Machine-learning estimates, not calculations

| Crystal | Functional | Ideal work of separation (W_sep) [J/m^2] |
|---|---|---|
| HgCdO2(11-1) covered by CaMg2N2(10-11) | ML-predicted r²SCAN+rVV10 | 1.64 |
| TlAgTe(101) covered by ScAlN2(100) [wurtzite (11-20)] | ML-predicted r²SCAN+rVV10 | 0.85 |